According to ML-r2SCAN+rVV10, Li$_{2}$AlBSe$_{2}$O$_{2}$ [P-1] has a widest phonon gap of 252 cm-1.